Approximate values from a learned model for real and hypothetical materials:

We ran ML-DFT-HSE06 on the (10-1) facet of Bi2Mn3SrP2O16 (space group P-1, no. 2) (from the bulk band edges) and found that its ionisation energy is 7.02 eV. We ran ML-DFT-r2SCAN on the (20-1) surface of BaTiSiO5 (space group C2/c) (from the bulk band edges) and found that its ionisation energy is 6.62 eV. We ran ML-r2SCAN+rVV10 on the (01-12) facet of BiRbTe2 (space group R-3m, no. 166) (from the bulk band edges) and found that its ionisation energy is 4.80 eV. When the (10-17) facet of InLa3O6 (space group R3, no. 146) (from the bulk band edges) is calculated with ML-DFT-r2SCAN, the ionisation energy is 4.90 eV. We ran ML-r2SCAN+U on the (100) surface of MoOCl3 (space group P-421m) (from the bulk band edges) and found that its ionisation energy is 7.41 eV. When the (010) facet of Hg2MgO3 (space group Cmc21, no. 36) (from the bulk band edges) is calculated with ML-DFT-HSE06, the ionisation energy is 6.72 eV. We ran ML-DFT-r2SCAN on the (01-12) facet of SnZnF6 (space group R-3, no. 148) (from the bulk band edges) and found that its ionisation energy is 10.75 eV. We ran ML-DFT-HSE06 on the (140) facet of ZrCuAgSe3 (space group Pca21, no. 29) (from the bulk band edges) and found that its ionisation energy is 5.68 eV. We ran ML-DFT-r2SCAN on the (001) facet of CrYTe3 (space group Pnma, no. 62) (from the bulk band edges) and found that its ionisation energy is 4.79 eV. When the (310) facet of RbYB4H16 (space group C2221, no. 20) (from the bulk band edges) is calculated with ML-DFT-r2SCAN, the ionisation energy is 8.09 eV. We ran ML-DFT-r2SCAN on the (101) facet of Zn7GeN6 (space group Pbcn, no. 60) (from the bulk band edges) and found that its ionisation energy is 4.63 eV. When the (001) facet of Na2Tl4P6O18·2H2O (space group P-1, no. 2) (from the bulk band edges) is calculated with ML-DFT-HSE06, the ionisation energy is 6.90 eV.